Approximate values: calculated results with some random noise added.

The approximate HSE result for the metastable charge-state transition level (2-/3-) under the CBM of the v_Cd–Na_Cd pair in sphalerite-type CdTe is about 0.62 eV.
Property: metastable charge-state transition level (+/0) under the CBM; system: the H_i–Al_Mg pair in rock-salt MgO; approximate HSE value: about 2.67 eV.
For reference, the approximate HSE metastable charge-state transition level (-/2-) under the CBM for the Y_Zr–Ta_Hf pair in monoclinic ordered Hf0.5Zr0.5O2 (Pc, compositionally ordered alloy) is about 0.92 eV.
Result for the Si_N–O_N pair in beta-Si3N4 (P63/m) (remark: some electrons of O_N–Si_N(-4) may be the host's own; O_N–Si_N(-4) may not be converged), approximate HSE level, metastable charge-state transition level (3-/4-) under the CBM: 0.92 eV.
Entry for the H_i–v_O pair in orthorhombic HfO2 (Pca21): approximate HSE metastable charge-state transition level (2-/3-) under the CBM = 1.07 eV.
Approximate HSE puts the metastable charge-state transition level (0/-) under the CBM for a vacancy of Te next to interstitial H in zinc-blende CdTe (F-43m) at about -0.13 eV.
